Machine-learning estimates for known or invented materials:

When Fm-3m ZrN(100) on R-3m RbLuS2(0001) is calculated with ML-r2SCAN+rVV10 with HSE06 band edges (remark: this method failed a lab check), the electron barrier height is 2.76 eV.
We ran ML-r2SCAN+rVV10 with HSE06 band edges on hexagonal Cr2AlC(0001) on top of hexagonal GaN(0001)A (remark: this method failed a lab check) and found that its electron barrier height is 1.40 eV.
We ran ML-r2SCAN+rVV10 with HSE06 band edges on tetragonal TiAl3(001) on top of monoclinic ZrSe3(001) (remark: this method failed a lab check) and found that its electron barrier height is 0.01 eV.
We ran ML-r2SCAN+rVV10 with HSE06 band edges on cubic LaTe(100) on top of rhombohedral CaGa2As2(10-14) (remark: this method failed a lab check) and found that its electron barrier height is 0.64 eV.
We ran ML-r2SCAN+rVV10 with HSE06 band edges on P63/mmc PtSn(10-10) on I41/a BaAu2O4(100) (remark: this method failed a lab check) and found that its electron barrier height is 1.09 eV.
We ran ML-r2SCAN+rVV10 with HSE06 band edges on hexagonal La(0001) on top of hexagonal CdS(0001)A (remark: this method failed a lab check) and found that its electron barrier height is -0.02 eV.
When orthorhombic Ni2Si(100) on top of tetragonal Si3Ge(110) [diamond structure (100)] is calculated with ML-r2SCAN+rVV10 with HSE06 band edges (remark: this method failed a lab check), the electron barrier height is 0.48 eV.
We ran ML-r2SCAN+rVV10 with HSE06 band edges on Fm-3m Pt(100) on Pmn21 AgCd2GaS4(010), fit 3 (remark: this method failed a lab check) and found that its electron barrier height is 0.82 eV.
We ran ML-r2SCAN+rVV10 with HSE06 band edges on cubic PrMg(111) on top of rhombohedral Ga2O3(0001) (remark: this method failed a lab check; 4f levels left out) and found that its electron barrier height is 0.22 eV.
We ran ML-r2SCAN+rVV10 with HSE06 band edges on hexagonal Ta4AlC3(0001) on top of cubic SnF3(110) (remark: this method failed a lab check) and found that its electron barrier height is 1.43 eV.
When Fm-3m NiSi2(111) on P4/nmm CaHBr(001) is calculated with ML-r2SCAN+rVV10 with HSE06 band edges (remark: this method failed a lab check), the electron barrier height is 1.98 eV.
When I4/mcm Pt3Ge(101) on Fm-3m K2O(111) is calculated with ML-r2SCAN+rVV10 with HSE06 band edges (remark: this method failed a lab check), the electron barrier height is 2.48 eV.
When cubic ScRh3(111) on top of tetragonal Cu2CdGeTe4(001) is calculated with ML-r2SCAN+rVV10 with HSE06 band edges (remark: this method failed a lab check), the electron barrier height is 0.25 eV.
When hexagonal Zr(10-10) on top of rhombohedral B6As(01-12) is calculated with ML-r2SCAN+rVV10 with HSE06 band edges (remark: this method failed a lab check), the electron barrier height is 1.06 eV.
We ran ML-r2SCAN+rVV10 with HSE06 band edges on I4/mcm Ir3Si(110) on P63/mmc WSe2(0001) (remark: this method failed a lab check) and found that its electron barrier height is 0.65 eV.
When Pm-3m FeNi3(111) on Pnma SrH2(100) is calculated with ML-r2SCAN+rVV10 with HSE06 band edges (remark: this method failed a lab check), the electron barrier height is 1.36 eV.